These calculated values have been blurred a little, so none is exact

Crystal  Symmetry  System  Theory  Remark  Result
4H-SiC  P63mc  silicon vacancy beside a V_Si vacancy  approximate HSE06  v_Si–v_Si(-3) can rearrange into a lower defect; the host may rearrange around v_Si–v_Si(-3); v_Si can rearrange into a lower defect  energy gain upon v_Si(-2) + v_Si(-1) → v_Si–v_Si(-3) -0.51 eV
wurtzite GaN  P63mc  Zn-on-Ga substitution and one C atom in place of a host N atom side by side  approximate HSE06  -  fixed-charge binding energy for C_N(-1) + Zn_Ga(-1) → C_N–Zn_Ga(-2) -1.15 eV
α-Al2O3  -  C_O-Ca_Al complex  approximate HSE06  the host may rearrange around C_O–Ca_Al(+3); C_O(+4) may not be converged  defect-pair binding energy for C_O(+4) + Ca_Al(-1) → C_O–Ca_Al(+3) 3.23 eV
zinc-blende CdTe  -  substitutional In on the Cd site immediately neighbouring the Ga_Cd substitutional defect  approximate HSE06  -  binding energy at E_F = the valence band's top -0.06 eV
bixbyite In2O3  -  V_O defect directly beside Sn occupying one In site  approximate HSE06  -  binding energy (positive if they attract) (Sn_In(+1) + v_O(+2) → Sn_In–v_O(+3)) -1.1 eV
β-Ga2O3  -  Ca substituting for Ga next to a Zr_Ga substitution  approximate HSE06  -  charge-neutral pair binding energy 3.75 eV
monoclinic HfO2  -  Al_Hf-H_i complex  approximate HSE06  -  charge-neutral pair binding energy 5.69 eV
C  Fd-3m  vacant C site as a nearest neighbour of Al at a site normally held by C  approximate HSE06  -  defect-pair binding energy for Al_C(0) + v_C(+1) → Al_C–v_C(+1) 6.89 eV
quartz (SiO2)  P3221  nearest-neighbour configuration of the Sn_Si substitutional defect and Hf at a site normally held by Si  approximate HSE06  the host may rearrange around Hf_Si–Sn_Si(-1)  binding energy associated with Hf_Si(0) + Sn_Si(-1) → Hf_Si–Sn_Si(-1) 0.21 eV
CaF2  Fm-3m  La on Ca's site next to a vacancy of F  approximate HSE06  -  reaction energy gain for La_Ca(0) + v_F(-1) → La_Ca–v_F(-1) 0.58 eV
hexagonal La2O3  P-3m1  N on O's site next to Zr on La's site  approximate HSE06  the host may rearrange around N_O–Zr_La(+6); N_O–Zr_La(+6) may not be converged; the host may rearrange around N_O(+7); N_O(+7) may not be converged  binding energy when E_F lies at the host's own trapped hole's level 0.14 eV
Hf0.5Zr0.5O2 in hafnia's polar orthorhombic form, with Hf and Zr in alternate (001) planes  -  N on O's site next to Ti on Hf's site  approximate HSE06  -  binding energy (positive if they attract) (N_O(-1) + Ti_Hf(0) → N_O–Ti_Hf(-1)) -0.01 eV